At the ML-r2SCAN+rVV10 level, RhSbBi₄ [#123] shows an estimated band gap in the presence of spin-orbit coupling of 0.00 eV.
According to ML-r²SCAN, Co₆IrPt₅ intermetallic [#123] has an estimated band gap in the presence of spin-orbit coupling of 0.00 eV.
At the ML-HSE level, Be₃HgSe₄ (beryllium mercury selenide) [#31] shows an estimated band gap in the presence of spin-orbit coupling of 2.62 eV.
At the ML-HSE level, ScInTe₃ (scandium indium telluride) [#62] shows an estimated band gap in the presence of spin-orbit coupling of 1.19 eV.